film of Ti(0001) on monoclinic tungsten trioxide-structured WO₃(010)
functional: ML-r2SCAN+rVV10
remark: this method failed a lab check
work of separation: 4.0 J/m²

Cs₂NbAgW₄S₁₃ in No. 70
functional: ML-r2SCAN+rVV10
shear modulus: 12 GPa

P63/mmc V2AlC(0001) on I4/mmm Ba2ZrS4(001)
functional: ML-r2SCAN+rVV10 with HSE06 band edges
remark: this method failed a lab check
electron barrier: -1.0 eV

strontium silicide (Sr₂Si) in No. 129
functional: ML-r²SCAN
shear modulus: 19 GPa

amorphous tantalum bismuth oxide (Bi/(Ta+Bi) = 0.05)
functional: ML-r²SCAN
remark: a learned potential made the glass
static dielectric constant: 20

AgW on amorphous HfO2
functional: ML-r²SCAN
remark: a learned potential made the glass; this method failed a lab check
effective work function: 3.9 eV

KRbRe2PdO10 in P1
functional: ML-r²SCAN
mean electron mass: 7 m_e

amorphous N58Si22B20 oxide
functional: ML-r2SCAN+rVV10
remark: a learned potential made the glass
Young's modulus: 43 GPa

silver tin iridium sulfide (AgSnIrS₄) in No. 91
functional: ML-r2SCAN+rVV10
energy of formation: -0.5 eV/atom

amorphous La63Hf30Al7 oxynitride with 25% N
functional: ML-r²SCAN
remark: a learned potential made the glass
static dielectric constant: 24

CoAlB4 in Cmmm, (110) surface
functional: an ML model of the study of adsorption in HSE06+D4 (starting from r2SCAN's structures)
adsorption energy of S by HSE06+D4: -1.8 eV

Li₂CdGeSe₂S₂ in No. 31, V_Li migration, ion charge: 1, path: the easiest
functional: ML-HSE06 on a learned potential's paths
migration barrier: 0.6 eV

GdMgAl₄Au₅ intermetallic in No. 123
functional: ML-r²SCAN
phonon-limited resistivity at 300 K: 16 μΩ cm

TiTaZn6 in P4/mmm
functional: ML-r²SCAN
bulk modulus: 128 GPa

Zr₂PC₂(0001) surface in No. 166
functional: an ML model of the study of adsorption in HSE06 (starting from r2SCAN's structures)
adsorption energy of COOH by HSE06: -0.9 eV

Mg(0001) [P6₃/mmc]/RuSi(110) [P2₁3]
functional: ML-r2SCAN+rVV10 with HSE06 band edges
remark: this method failed a lab check
electron barrier: 0.4 eV

Rb₂KVSe₃S in No. 62, rubidium self-interstitial, at the allowed chemical potentials that minimize its formation energy
functional: ML-r2SCAN with HSE06 band edges
remark: further charges may be stable
formation energy with Fermi level in mid gap: 1.0 eV

Mg₂ScZn₃ intermetallic in No. 189
functional: ML-r2SCAN, from the Fermi surface
mean plasma frequency: 4.5 eV

Al₂Pb₃C₁₁F₁₉ in No. 143
functional: ML-r²SCAN
remark: without LO-TO splitting
top optical phonon: 1800 cm-1

Ag₂Cu(NO₃)₄ in No. 2
functional: ML-r²SCAN
mean electron mass: 19 m_e

Ti in P63/mmc, dilute V solute
functional: ML-r²SCAN
heat of solution from its element: 0.5 eV

H₂Hf₆O₁₃(010) surface in No. 12, from the bulk band edges
functional: ML-HSE
ionization energy: 7.2 eV

Ni(100)/monolayer α-In₂Se₃ (octahedral In down)
functional: ML-r2SCAN+rVV10
unrelaxed work of separation: 4.3 J/m²

scandium cobalt selenide (ScCoSe) in No. 198, (110) slab, from the bulk band edges
functional: ML-HSE
ionization energy: 4.2 eV

Ti₃Hg₄Pd₈Pt₃ intermetallic in No. 99
functional: ML-r²SCAN
plasma frequency: 3.5 eV

a-Ca–Te–Se (39 at.% Ca, 5 at.% Te and 56 at.% Se)
functional: ML-r2SCAN+rVV10
remark: a learned potential made the glass
density: 4.0 g/cm³

BaLaGa₄ intermetallic in No. 71
functional: ML-r²SCAN
plasma frequency: 2.6 eV

GaAsTe in No. 198
functional: ML-r²SCAN
energy of formation: -0.1 eV/atom

PdTeSe(120) surface in No. 31
functional: ML-rev-vdW-DF2
work function: 5.1 eV

film of TiAl(101) on rock salt-structured TiN(001)
functional: ML-r2SCAN+rVV10
remark: this method failed a lab check
work of separation: 2.2 J/m²

K₃(O₂)₂ in No. 187
functional: ML-r²SCAN
energy of formation: -1.0 eV/atom

a-HfLaMgON (14.6 at.% Hf, 13.3 at.% La, 12.5 at.% Mg, 55.4 at.% O and 4.2 at.% N)
functional: ML-r2SCAN with HSE06's shift
remark: a learned potential made the glass; this method failed a lab check
estimated Tauc gap: 4.4 eV